* CdPd<sub>5</sub>As (space group P4/mmm): ML-r2SCAN shear modulus 52 GPa
* AlGa<sub>2</sub>MgLa (space group I-4m2): ML-r2SCAN shear modulus 46 GPa